# Surrogate-model predictions for known or invented materials (not simulated directly)

Within ML-r²SCAN+rVV10, amorphous silicon-antimony-selenium (9 at.% Si, 13 at.% Sb and 78 at.% Se) (remark: a learned potential made the glass) is found to have a density of 4.33 g/cm³.

The (100) surface of Li4Ge9O20 (space group I41/a) was studied in ML-RPBE, where its adsorption energy of OH by RPBE equals 0.88 eV.

F-43m NbFeSb(100) on P63mc BeO(10-10) was studied in ML-r²SCAN+rVV10 (remark: this method failed a lab check), where its work of separation equals 0.95 J/m².

Within ML-HSE06, Bi₄MgO₈ (space group No. 1) is found to have an estimated band gap of 1.86 eV.

Within ML-r²SCAN+rVV10, amorphous Y-doped SiO₂ (5 cation % Y) (remark: a learned potential made the glass) is found to have a Young's modulus of 68 GPa.

a film of Nb₃Ga on α-Ga₂O₃(11-20) was studied in ML-r²SCAN with HSE06 band edges (remark: this method failed a lab check), where its electron barrier equals 0.39 eV.

Within ML-r²SCAN, from the Fermi surface, Y₂MgAg₃ (space group No. 164) is found to have a mean plasma frequency of 3.72 eV.

Within an ML model of a dielectric-dependent hybrid + SOC, the LaScO₃/PbZrO₃ interface, strained to KTaO₃ (001) (remark: this method failed a lab check) is found to have a hole barrier from the first layer into the second of -0.77 eV.

an AgAlSe₂(101)/As₂S₃(010) stack was studied in ML-r²SCAN+rVV10 (remark: this method failed a lab check), where its work of separation equals 0.30 J/m².

Within an ML model of a learned potential, a-Si-Sc-Ta-Al-O (cation ratio Si:Sc:Ta:Al = 54:35:6:5) is found to have a density of 3.08 g/cm³.

Within ML-r2SCAN, a (101)-oriented surface of FeAlRh₂O₆ (space group No. 51) is found to have a surface energy of 1.74 J/m2.

Within ML-HSE06 + SOC, the InAs₁₋ₓPₓ (x = 0.875)/InAs₁₋ₓPₓ (x = 0.375) interface, strained to Si₀.₅Ge₀.₅ (001) (remark: this method failed a lab check) is found to have an electron barrier from the first layer into the second of -0.22 eV.

Within ML-r2SCAN, Ni₄SnAs₃ (space group No. 187) is found to have a plasma frequency of 5.44 eV.

VRh3 on β-Ga2O3(010) was studied in ML-r²SCAN with HSE06 band edges (remark: this method failed a lab check), where its electron barrier equals 0.55 eV.

Within ML-DD-RSH-CAM with spin-orbit coupling, Lu₃YBi₄O₁₂ (space group No. 6) is found to have an estimated band gap of 3.87 eV.

Within an ML model of the study of a defect (r²SCAN, against HSE06's band edges), a hydrogen interstitial defect (Hᵢ) in Sc₃AlO₆ (space group No. 148) (remark: further charges may be stable) is found to have a defect's formation energy in mid-gap, under the growth that favours it of 1.44 eV.

a film of TiCu on Si(110), with La segregation was studied in ML-r²SCAN with HSE06 band edges (remark: this method failed a lab check), where its electron barrier equals 0.29 eV.

Within ML-r2SCAN, Ba6Ca3Ga2Co4Ge9 (space group I4/mmm) is found to have a plasma frequency of 1.56 eV.

Within ML-r2SCAN, a film of Ti₅Ge₃ on AlAs(001) is found to have an interface energy of 0.74 J/m².

Within ML-r2SCAN, a (110)-oriented surface of CrIr₂O₆ (space group No. 58) is found to have a surface energy of 1.65 J/m2.

Within ML-r2SCAN, a dilute Sn solute in W (space group Pm-3n) is found to have a heat of solution from its element of 1.64 eV.

β-AlGaO3/β-Al1.5In0.5O3 on β-Al0.25In0.5Ga1.25O3(010) was studied in an ML model of a dielectric-dependent hybrid + SOC (remark: this method failed a lab check), where its electron barrier from the first layer into the second equals -0.13 eV.

Within ML-HSE06, a (010)-oriented surface of LiSiO(OH)₃ (space group No. 7) (from the bulk band edges) is found to have an ionization energy of 7.96 eV.

Within ML-r²SCAN+rVV10, a (0001)-oriented surface of NaCuZnF₆ (space group No. 163) is found to have an ionization energy of 8.58 eV.